Estimates, from a fitted model

ML-estimated energy gap [eV]:
Si0.02Ge0.98O2, 4.87
Ge2Pb4Se9, 1.20
Dy(GaS2)3, 2.77
Cu1.83Ni0.17O, 2.41
CdTe0.95Se0.05, 1.45
AgAlGeSe4, 2.22
Al0.4Ga1.6Ru, 0.33
Eu2AsSbS5, 1.49